Surrogate-model predictions

We ran estimated r²SCAN+rVV10 on Ta(110) [Im-3m] on a RbO(001) [Immm] substrate (remark: this method failed a lab check: work of separation) and found that its work of separation is 0.4 J/m².
We ran estimated r²SCAN+rVV10 on In(101) [I4/mmm] on a CaMg₂N₂(10-11) [P-3m1] substrate (remark: this method failed a lab check: work of separation) and found that its work of separation is 0.8 J/m².
When a Ga(010)/TiO₂(110) (brookite type) stack is calculated with estimated r²SCAN+rVV10 (remark: this method failed a lab check: a work of adhesion's change between two substrates), the work of separation is 0.7 J/m².
We ran estimated r²SCAN+rVV10 on P-3m1 HfTe2(0001) on Cmc21 Cs2S3(110) (remark: this method failed a lab check: work of separation) and found that its work of separation is 0.3 J/m².
We ran estimated r²SCAN+rVV10 on NdS(100) [Fm-3m] on a ZnGa₂Se₄(001) [I-4] substrate (remark: this method failed a lab check: work of separation) and found that its work of separation is 1.5 J/m².
We ran estimated r²SCAN+rVV10 on P6/mmm MgB2(10-11) on R-3m Bi2Te3(0001) (remark: this method failed a lab check: work of separation) and found that its work of separation is 0.7 J/m².
When Pa-3 PtAs2(110) on Cmc21 BaZnF4(010) is calculated with estimated r²SCAN+rVV10, the work of separation is 0.5 J/m².
We ran estimated r²SCAN+rVV10 on MgGeAs₂(001) [I-42d] on an YCuS₂(100) [Pnma] substrate and found that its work of separation is 1 J/m².
When a V(110)/cuprite-type Cu₂O(111) stack is calculated with estimated r²SCAN+rVV10 (remark: this method failed a lab check: a work of adhesion's change between two substrates), the work of separation is 4.1 J/m².
We ran estimated r²SCAN+rVV10 on KCl(100) [Fm-3m] on a Xe(100) [Fm-3m] substrate and found that its work of separation is 0.1 J/m².
We ran estimated r²SCAN+rVV10 on NbIr₃(111) [Pm-3m] on a WS₂(0001) [P6₃/mmc] substrate (remark: this method failed a lab check: work of separation) and found that its work of separation is 1.4 J/m².
When Co₂FeSi(111) [Fm-3m] on a Ge(111) [Fd-3m] substrate is calculated with estimated r²SCAN+rVV10 (remark: this method failed a lab check: work of separation), the work of separation is 3.3 J/m².
When Hf₃AlN(021) [Cmcm] on a W(110) [Im-3m] substrate is calculated with estimated r²SCAN+rVV10, the work of separation is 4.7 J/m².
When YSi₂(10-11) [P6/mmm] on an Ir₄Si₅(001) [P2₁/m] substrate is calculated with estimated r²SCAN+rVV10, the work of separation is 2.4 J/m².
We ran estimated r²SCAN+rVV10 on CrO₂(101) [P4₂/mnm] on a Mo₂N(100) [I4₁/amd] substrate and found that its work of separation is 2.8 J/m².
When W(111) [Im-3m] on an AuSn₄(001) [Ccce] substrate is calculated with estimated r²SCAN+rVV10, the work of separation is 3 J/m².